## CoZn2Br5 (101) surface [P4/nmm, tetragonal], from the bulk band edges
ML-r²SCAN results
ionisation energy: 6.73 eV

## amorphous Se-Ga (22 at.% Ga, balance Se)
ML-HSE06 results
remark: a learned potential made the glass
estimated bandgap without tail states: 1.85 eV